Surrogate-model predictions

hexagonal SiC in P63mc, Si-vacancy-assisted migration of Si-site Fe, 4H, charge state -1 / ML-estimated r2SCAN / migration barrier 3.77 eV
GaSb, Br interstitial migration, charge state -1 / ML-predicted r2SCAN / migration barrier 1.03 eV
tetragonal ZrO2 in P42/nmc, Ge interstitial migration, tetragonal, charge state -2 / surrogate r2SCAN / migration barrier 1.2 eV
AlAs in F-43m, Mo migration by the interstitial mechanism, zinc-blende, charge +4 / ML-predicted HSE06 / migration barrier 1.97 eV